ML estimates for real and hypothetical materials:

We ran ML-r2SCAN+U shifted to the HSE06 gap on Co3F8Fe2O3 (C2) and found that its onset of direct absorption at 10 per μm is 2.85 eV.
When BaScAg3Ge4Te9 (P3) is calculated with ML-r2SCAN+rVV10 shifted to the HSE06 gap, the onset of direct absorption at 10 per μm is 1.77 eV.
We ran ML-r2SCAN+rVV10 shifted to the HSE06 gap on AlH8N3Na5Rb (P-1) and found that its onset of direct absorption at 10 per μm is 4.43 eV.
When CaHf2ZrCd2O9 (C2) is calculated with ML-r2SCAN shifted to the HSE06 gap, the onset of direct absorption at 10 per μm is 5.55 eV.
When GdNa3P2 (P-3m1) is calculated with ML-r2SCAN shifted to the HSE06 gap, the onset of direct absorption at 10 per μm is 2.08 eV.
We ran ML-r2SCAN shifted to the HSE06 gap on Ga6Hg5O14 (Cmc2_1) and found that its onset of direct absorption at 10 per μm is 3.48 eV.
When AlBeS4Tl (Pm) is calculated with ML-r2SCAN shifted to the HSE06 gap, the onset of direct absorption at 10 per μm is 3.34 eV.
When S6SbSc3 (Cmc2_1) is calculated with ML-r2SCAN+rVV10 shifted to the HSE06 gap, the onset of direct absorption at 10 per μm is 2.31 eV.
We ran ML-r2SCAN shifted to the HSE06 gap on Co4GeS8 (F-43m) and found that its onset of direct absorption at 10 per μm is 1.76 eV.
We ran ML-r2SCAN+rVV10 shifted to the HSE06 gap on Br2ClI17Nb6U (Cm) and found that its onset of direct absorption at 10 per μm is 1.52 eV.
We ran ML-r2SCAN+rVV10 shifted to the HSE06 gap on ordered SrTe0.25Se0.25S0.5 (I-42m) and found that its onset of direct absorption at 10 per μm is 3.74 eV.
When Mo2O8RaZn (P-3m1) is calculated with ML-r2SCAN shifted to the HSE06 gap, the onset of direct absorption at 10 per μm is 5.82 eV.
We ran ML-r2SCAN+U shifted to the HSE06 gap on DyNaNiO6W (P2_1) and found that its onset of direct absorption at 10 per μm is 4.64 eV.
We ran ML-r2SCAN+rVV10 shifted to the HSE06 gap on CsF15Sb2SnTl2 (C2/c) and found that its onset of direct absorption at 10 per μm is 5.90 eV.
When TlLi2GaF6 (R3) is calculated with ML-r2SCAN+U shifted to the HSE06 gap, the onset of direct absorption at 10 per μm is 6.35 eV.
We ran ML-r2SCAN shifted to the HSE06 gap on Cr2LiO8Tl3 (P-3m1) and found that its onset of direct absorption at 10 per μm is 3.59 eV.
We ran ML-r2SCAN shifted to the HSE06 gap on CsNdTa2O7 (Pbam) and found that its onset of direct absorption at 10 per μm is 5.72 eV.
We ran ML-r2SCAN+rVV10 shifted to the HSE06 gap on C12H8N2O4Se2 (Cmcm) and found that its onset of direct absorption at 10 per μm is 2.51 eV.
When Cu3HfO5 (Cm) is calculated with ML-r2SCAN shifted to the HSE06 gap, the onset of direct absorption at 10 per μm is 2.84 eV.
When CaF6LiRh (P4_2nm) is calculated with ML-r2SCAN shifted to the HSE06 gap, the onset of direct absorption at 10 per μm is 6.39 eV.
When Cs2WO2F4 (C2/c) is calculated with ML-r2SCAN shifted to the HSE06 gap, the onset of direct absorption at 10 per μm is 6.53 eV.
We ran ML-r2SCAN+rVV10 shifted to the HSE06 gap on C11H12ClO4P (P-1) and found that its onset of direct absorption at 10 per μm is 4.44 eV.
We ran ML-r2SCAN+rVV10 shifted to the HSE06 gap on Ba3NSb (P1) and found that its onset of direct absorption at 10 per μm is 1.97 eV.
When Ag2S4TiTl2 (I-42m) is calculated with ML-r2SCAN shifted to the HSE06 gap+SOC, the onset of direct absorption at 10 per μm is 2.78 eV.